Q: What does ML-DFT-r2SCAN give for Sc3In on BeTe(001)?
A: The interface energy is -0.6 J/m².

Task: estimate the ML-DFT-r2SCAN result for CaGe2 on In2AsP(110).
Answer: interface energy -0.2 J/m²

Task: estimate the ML-DFT-r2SCAN result for TaRu deposited on gallium nitride (0001).
Answer: interface energy 1.0 J/m²

Task: estimate the ML-DFT-r2SCAN result for indium deposited on cadmium sulfide (10-10).
Answer: interface energy 0.0 J/m²

Q: What does ML-DFT-r2SCAN give for pentatitanium trisilicide deposited on Cd2SeTe(001)?
A: The interface energy is 0.3 J/m².

Q: What does ML-DFT-r2SCAN give for tantalum disulfide deposited on CdZnTe2(001)?
A: The interface energy is 0.3 J/m².

Task: estimate the ML-DFT-r2SCAN result for ZrIr3 deposited on β-Ga2O3(-201).
Answer: interface energy 0.7 J/m²

Task: estimate the ML-DFT-r2SCAN result for nitinol deposited on InAlAs2(001).
Answer: interface energy 0.3 J/m²